Output of a DFT surrogate for real and hypothetical materials

Q: What does ML-r2SCAN+U give for orthorhombic Mg4Nb3In8PO24 (space group Ima2)?
A: The mh is 7.1 m0.

Task: estimate the ML-r2SCAN meta-GGA result for monoclinic CsNaInF5 (space group C2/c).
Answer: mh 13.3 m0

Task: estimate the ML-r2SCAN meta-GGA result for monoclinic Yb(SeO3)F (space group P2_1/c).
Answer: mh 7.3 m0

Task: estimate the ML-r2SCAN+U+rVV10 result for Y2V3P3H2Br16 (space group Pc).
Answer: mh 23.7 m0

Q: What does ML-r2SCAN+rVV10 give for monoclinic C19H17Te (space group P2_1)?
A: The mh is 6.1 m0.

Task: estimate the ML-r2SCAN+rVV10 result for tetragonal RbCdCl2F (space group P4/mmm).
Answer: mh 1.05 m0

Task: estimate the ML-r2SCAN meta-GGA result for cubic K2In3AgClF7 (space group Fm-3m).
Answer: mh 2.96 m0

Task: estimate the ML-r2SCAN+rVV10 result for monoclinic C7H6N4PdPt2 (space group P2_1/c).
Answer: mh 1.19 m0

Task: estimate the ML-r2SCAN+rVV10 result for Cs4Sn2I6BrCl (space group P-1).
Answer: mh 0.33 m0

Task: estimate the ML-r2SCAN+rVV10 result for Cs3ScAgBi3SeS7 (space group C2/m).
Answer: mh 0.83 m0

Task: estimate the ML-r2SCAN meta-GGA result for monoclinic SrAgF4 (space group C2/m).
Answer: mh 13.1 m0

Task: estimate the ML-r2SCAN meta-GGA result for tetragonal ZnHfWO6 (space group P-42_1m).
Answer: mh 2.29 m0

Task: estimate the ML-r2SCAN+rVV10 result for monoclinic Tl2ThSnS4 (space group P2/m).
Answer: mh 0.37 m0

Task: estimate the ML-r2SCAN+U result for orthorhombic BaCu2O3 (space group Immm).
Answer: mh 1.01 m0

Task: estimate the ML-r2SCAN+rVV10 result for Y2Zn2Se5 (space group P42/nmc).
Answer: mh 0.79 m0

Task: estimate the ML-HSE06 with spin-orbit coupling where it matters, averaged at 300 K, over all directions result for orthorhombic Al3PS3 (space group Pmn2_1).
Answer: avg. mh* at the HSE06 level 1.23 m0

Task: estimate the ML-r2SCAN meta-GGA result for monoclinic CsNa2Au3P2 (space group Pm).
Answer: mh 0.58 m0

Task: estimate the ML-r2SCAN meta-GGA result for monoclinic CaTi4Sn3O12 (space group P2_1/m).
Answer: mh 1.41 m0

Task: estimate the ML-r2SCAN meta-GGA result for Rb2Ge5W2O17 (space group P-1).
Answer: mh 9.6 m0

Q: What does ML-r2SCAN meta-GGA give for cubic Fr2RbGdF6 (space group Fm-3m)?
A: The mh is 9.9 m0.

Task: estimate the ML-r2SCAN+U result for monoclinic Mg2USe2(VSe4)2 (space group C2/m).
Answer: mh 1.69 m0

Task: estimate the ML-r2SCAN, averaged at 300 K, over all directions result for triclinic Sr3Zn2PbO6 (space group P1).
Answer: mean hole effective mass mh* 2.05 m0

Task: estimate the ML-r2SCAN+rVV10 result for orthorhombic YAu3S3 (space group Pccm).
Answer: mh 0.69 m0

Q: What does ML-r2SCAN+rVV10 give for orthorhombic CsLiThS3 (space group Fdd2)?
A: The mh is 2.61 m0.